Surrogate-model predictions

estimated r2SCAN+rVV10 run on Y(0001) on HfO2(111) (baddeleyite structure) (remark: this method failed a lab check: a work of adhesion's change between two substrates) finished: interfacial cleavage energy = 1.96 J m⁻²
estimated r2SCAN+rVV10 run on silver(111) (Fm3̄m)/ScNi₂(111) (Fd3̄m) interface finished: work of separation (WoS) = 3.02 J m⁻²
estimated r2SCAN+rVV10 run on cadmium(101̄0) (P6₃/mmc)/tantalum disilicide (0001) (P6₄22) interface finished: work of separation (WoS) = 1.9 J m⁻²
estimated r2SCAN+rVV10 run on LaZn₅(101̄0) (P6/mmm)/AlGaAs₂(001) (P4̄m2) [zincblende (100)] interface (remark: this method failed a lab check: work of separation) finished: work of separation (WoS) = 2 J m⁻²